# Neural-network predictions for materials that may not exist (not simulated directly)

[ML-r²SCAN] Pd2Si on N-terminated diamond(001): specific interfacial energy = 3.90 J/m2
[ML-r²SCAN] ZnO(000-1) contacted by AuGa2: specific interfacial energy = 0.69 J/m2
[ML-r²SCAN] GaN(10-10) contacted by IrSi: specific interfacial energy = 1.55 J/m2
[ML-r²SCAN] MgLa on Ge(001): specific interfacial energy = -1.79 J/m2
[ML-r²SCAN] CoAl on Si(111): specific interfacial energy = 0.71 J/m2
[ML-r²SCAN] H-terminated diamond(001) contacted by Co2Si: specific interfacial energy = 2.44 J/m2
[ML-r²SCAN] Si(001) contacted by YC2: specific interfacial energy = 0.24 J/m2
[ML-r²SCAN] NiAl on AlGaSb2(110): specific interfacial energy = 1.15 J/m2
[ML-r²SCAN] AuIn2 on Si(111): specific interfacial energy = 0.77 J/m2
[ML-r²SCAN] Gd3Si5 on ZnTe(110): specific interfacial energy = -0.10 J/m2
[ML-r²SCAN] ScB2 on N-terminated diamond(110): specific interfacial energy = 4.83 J/m2
[ML-r²SCAN] AlGaN2(000-1) contacted by Nb3Ge: specific interfacial energy = 0.57 J/m2
[ML-r²SCAN] 3C-SiC(110) contacted by TaGe2: specific interfacial energy = 2.52 J/m2
[ML-r²SCAN] AlGaAs2(110) contacted by PdCoO2: specific interfacial energy = -2.90 J/m2
[ML-r²SCAN] α-Ga2O3(0001) contacted by Mo3Si: specific interfacial energy = 0.66 J/m2
[ML-r²SCAN] CdTe(001) contacted by Li: specific interfacial energy = -3.35 J/m2
[ML-r²SCAN] O-terminated diamond(001) contacted by EuSi2: specific interfacial energy = -3.81 J/m2
[ML-r²SCAN] SiGe(110) contacted by Ta3Sb: specific interfacial energy = 0.83 J/m2
[ML-r²SCAN] ErS on 3C-SiC(001): specific interfacial energy = 1.73 J/m2
[ML-r²SCAN] CdS(0001) contacted by NbCrN: specific interfacial energy = -0.51 J/m2
[ML-r²SCAN] H-terminated diamond(110) contacted by Lu: specific interfacial energy = 0.29 J/m2
[ML-r²SCAN] AuGa2 on GaAs(001): specific interfacial energy = 0.77 J/m2
[ML-r²SCAN] LaZn on AlN(0001): specific interfacial energy = 1.32 J/m2
[ML-r²SCAN] CaGe2 on AlN(0001): specific interfacial energy = 1.39 J/m2